Estimated by a model fitted to DFT

Hf0.5Zr0.5O2 in hafnia's polar orthorhombic form, with Hf and Zr in alternate (001) planes, Si on Hf's site next to interstitial F; ML-predicted HSE06; binding energy of the pair in charge state +1 0.66 eV
4H-SiC, N on C's site next to Se on C's site; ML-predicted HSE06; charge-conserving binding energy for N_C(+1) + Se_C(0) → N_C–Se_C(+1) 0.29 eV
β-Si3N4, C_N substitutional defect paired with Ga at a site normally held by Si at nearest-neighbour distance; ML-estimated HSE06; binding energy (positive if they attract) (C_N(0) + Ga_Si(-1) → C_N–Ga_Si(-1)) -0.05 eV
β-Ga2O3, interstitial Cr paired with a N interstitial; surrogate HSE06; binding energy (positive if they attract) (between neutral defects) 2.16 eV
diamond cubic Si, Li at an interstitial site in the first coordination shell of an extra F atom between lattice sites; ML-HSE06; Fermi-level-dependent binding energy at the conduction band's bottom 0.89 eV
SiGe, ordered as zinc blende (the real alloy is random), Ca on Ge's site next to I on Ge's site; ML-HSE06; fixed-charge binding energy for Ca_Ge(-1) + I_Ge(+3) → Ca_Ge–I_Ge(+2) 1.2 eV
bulk hexagonal BN, substitutional Cd on the B site and the N-on-B substitution side by side; ML-predicted HSE06; binding energy of the -2 complex 0.72 eV
low quartz (SiO2), vacancy left by a missing Si atom with Sn at a site normally held by Si as its nearest neighbour; ML-estimated HSE06; pair binding energy at total charge -4 1.31 eV